Predictions of a model fitted to DFT for materials that may not exist (not simulated directly)

Crystal & Theory & Interfacial energy [J m⁻²] \\
\hline
Ti₃SiC₂/GaSb(001) contact & ML-DFT-r2SCAN & -0.41 \\
ErPt₂/Ga₂AsP(001) contact & ML-DFT-r2SCAN & 0.41 \\
Ca₅Ge₃/Si(110) contact, with H segregated at the interface & ML-DFT-r2SCAN & 0.28 \\
ScPd₂Ga/InGaAs₂(001) contact & ML-DFT-r2SCAN & 0.45 \\
PtSn/InAlAs₂(110) contact & ML-DFT-r2SCAN & 0.69 \\
TiNi₂Ga/SiGe(110) contact & ML-DFT-r2SCAN & 0.53 \\
CoSi on AlGaSb2(110) & ML-DFT-r2SCAN & 1.46 \\
YSe on 6H-SiC(0001) & ML-DFT-r2SCAN & 1.58 \\
Rh₂P/AlGaN₂(0001̄) contact & ML-DFT-r2SCAN & 2.36 \\
WIr3 on Ge(110) & ML-DFT-r2SCAN & 1.08 \\
RhGa/H-terminated diamond(110) contact & ML-DFT-r2SCAN & 0.34 \\
Hf5Sn3 on 4H-SiC(000-1) & ML-DFT-r2SCAN & 1.53 \\